Compound	Space group	Theory	Cohesive energy with spin-orbit coupling [eV/atom]
YIr2Ge	I41/amd	ML-r²SCAN	6.01
Ca2 F9 Hg1 Rb3	P3̄m1	ML-r²SCAN	4.19
Pt2MnFe3	P63/mmc	ML-r²SCAN	4.78
Hf5In4P	P4/mmm	ML-r²SCAN	4.71
PtInAl	P4/nmm	ML-r²SCAN	4.40
CaGaSnH	P3m1	ML-r²SCAN	3.09
In2 Rb2 Se6 Sn1	C2/m	ML-r²SCAN+rVV10	3.22
Pt3FeSi	Pm	ML-r²SCAN	5.40
Bi5 Ca2 K5	C2/m	ML-r²SCAN+rVV10	2.25
Ag1 Nb2 Te4	C2/m	ML-r²SCAN	3.82
Ir2 Mg3 Pt1	P4/mmm	ML-r²SCAN	4.31
Cu1 In2 S2 Te2	C2	ML-r²SCAN+rVV10	3.20
Zn4Si	C2/m	ML-r²SCAN	1.99
Au3 Ni12 Rh1	P4/mmm	ML-r²SCAN	4.35
Mg18 Mo1 Nb4 Sc6 W3	P3	ML-r²SCAN	3.36
ScHf2Ni9	P4/mmm	ML-r²SCAN	5.22